Machine-learning estimates, not calculations

CuAu(101) on CoSi2(110) (fluorite structure) was studied in ML-estimated r2SCAN+rVV10 (remark: this method has passed no lab check, and failed one on pairs that react), where its ideal work of separation (W_sep) equals 2.65 J m-2.
P63/mcm Hf5Ge3(10-10) on Pm-3n V3Ge(100) was studied in ML-estimated r2SCAN+rVV10, where its separation work equals 4.06 J m-2.
Cu(111) with a CoPt(100) overlayer was studied in ML-estimated r2SCAN+rVV10, where its separation work equals 3.65 J m-2.
Within ML-estimated r2SCAN+rVV10, Fe₄N(111) with a Cu(111) overlayer is found to have a separation work of 3.54 J m-2.
Within ML-estimated r2SCAN+rVV10, CsO(011) with a cubic ZnS(110) overlayer is found to have a separation work of 0.26 J m-2.
NbAs(103) with a Pt(100) overlayer was studied in ML-estimated r2SCAN+rVV10, where its separation work equals 3.62 J m-2.
PtSn(101̄0) with a BaNb₄O₆(001) overlayer was studied in ML-estimated r2SCAN+rVV10, where its separation work equals 1.14 J m-2.
Within ML-estimated r2SCAN+rVV10, a film of Ni(111) on TiSi(110) (remark: this method has passed no lab check, and failed one on pairs that react) is found to have an ideal work of separation (W_sep) of 3.87 J m-2.
Within ML-estimated r2SCAN+rVV10, Ti₂GaC(0001) with a MoP(0001) overlayer is found to have a separation work of 4.94 J m-2.
Within ML-estimated r2SCAN+rVV10, SnS₂(0001) with a t-HfO₂(101) overlayer is found to have a separation work of 0.48 J m-2.
Cu(001) on Mo2N(101) (anti-anatase structure) was studied in ML-estimated r2SCAN+rVV10 (remark: this method has passed no lab check, and failed one on pairs that react), where its ideal work of separation (W_sep) equals 3.07 J m-2.
Pm-3m MgAg(110) on F-43m SiGe(110) was studied in ML-estimated r2SCAN+rVV10 (remark: this method failed a lab check: work of separation), where its separation work equals 2.03 J m-2.